Estimates for ideal, clean interfaces

We ran estimated r2SCAN+rVV10 on ScPt3 (111)/titanium(III) oxide (01-12) and found that its interfacial work of separation is 2.7 J m⁻².
When chromium (111)/Zr2Se (010) is calculated with estimated r2SCAN+rVV10, the interfacial work of separation is 3 J m⁻².